formula	functional	remark	result
TaS2(0001) (P6_3/mmc)/HfRu(110) (Pm-3m)	ML-r²SCAN+rVV10	-	CPD 1.62 eV
Fe68B14Mo13Ba5 metallic glass	ML-r2SCAN meta-GGA	a learned potential made the glass	mean coordination number 11.9